Rb4Ga2S5 (Pna21)
functional: ML-r²SCAN+rVV10
compression modulus: 23 GPa

MgPtGe3 (I4mm)
functional: ML-r2SCAN
compression modulus: 92 GPa

Ac7FeO12 (P-1)
functional: ML-r²SCAN+rVV10
compression modulus: 111 GPa

NaSr2LaTi4O12 (P-42m)
functional: ML-r2SCAN
compression modulus: 175 GPa

Ca5Np2Pa3Sb10 (P4/mmm)
functional: ML-r²SCAN+rVV10
compression modulus: 58 GPa

YHS (P6_3/mmc)
functional: ML-r2SCAN
compression modulus: 96 GPa

MgScAgPd3 (Immm)
functional: ML-r2SCAN
compression modulus: 121 GPa

Rb2Ge3O7 (Pnma)
functional: ML-r²SCAN+rVV10
compression modulus: 43 GPa

Sc2W2Si2C (C2/m)
functional: ML-r2SCAN
compression modulus: 171 GPa

Sc2Bi4O9 (C2)
functional: ML-r2SCAN
compression modulus: 71 GPa

CaLu2F8 (Pnn2)
functional: ML-r2SCAN
compression modulus: 90 GPa

Ti2AlC2 (P-6m2)
functional: ML-r2SCAN
compression modulus: 179 GPa

MnGaCrO4 (Imma)
functional: ML-r²SCAN+U
compression modulus: 187 GPa

magnesium indium sulfide (MgIn2S4) (Fd-3m)
functional: ML-r2SCAN
compression modulus: 72 GPa

AlGaFe2Ru2 (P-3m1)
functional: ML-r2SCAN
compression modulus: 196 GPa

SnInCl3 (Pnma)
functional: ML-r2SCAN
compression modulus: 12 GPa

YBi24Ga7O48 (Cm)
functional: ML-r2SCAN
compression modulus: 57 GPa

CsAsP2S6 (Imm2)
functional: ML-r2SCAN
compression modulus: 11 GPa

Pt3Ga2GeTe3 (Pmmn)
functional: ML-r2SCAN
compression modulus: 95 GPa

Y6Zr3N10 (C2/m)
functional: ML-r2SCAN
compression modulus: 174 GPa

Sc3As2Se (R-3m)
functional: ML-r²SCAN+rVV10
compression modulus: 92 GPa

Sr2Rh6Ge5 (I4/mmm)
functional: ML-r2SCAN
compression modulus: 105 GPa

As2H6MnO6P2 (P-1)
functional: ML-r²SCAN+rVV10
compression modulus: 19 GPa

PdGa2 (P-6)
functional: ML-r²SCAN+rVV10
compression modulus: 123 GPa

K3Y4Te4S4 (P6mm)
functional: ML-r²SCAN+rVV10
compression modulus: 36 GPa

Mg4Cu2Ge4Pd9 (P2/c)
functional: ML-r2SCAN
compression modulus: 129 GPa

Ag4WS5 (P42_12)
functional: ML-r2SCAN
compression modulus: 31 GPa

LaCd2N2 (Immm)
functional: ML-r2SCAN
compression modulus: 100 GPa

CsSrSc(PO4)2 (P3)
functional: ML-r2SCAN
compression modulus: 56 GPa

Rh3PtPd2 (P4/mmm)
functional: ML-r2SCAN
compression modulus: 235 GPa

Ba2ThHfO6 (I4/m)
functional: ML-r2SCAN
compression modulus: 139 GPa

LiMg4BiF12 (P21)
functional: ML-r2SCAN
compression modulus: 77 GPa